ML-r²SCAN predicts that Zr₃Ti₃MoRu₅W₂₄ (space group P4/mmm, tetragonal) has a K0 of 275 GPa.
ML-r²SCAN predicts that Mg4Ti3 (space group Immm) has a K0 of 59 GPa.
ML-r²SCAN+rVV10 gives Si₉B₇P₈H₄₂ (space group I2₁3, cubic) a K0 of 8.5 GPa.
ML-PBEsol gives LiZr₁₀CoPd₁₀Pb₁₀ (space group C222, orthorhombic) a K0 of 122 GPa.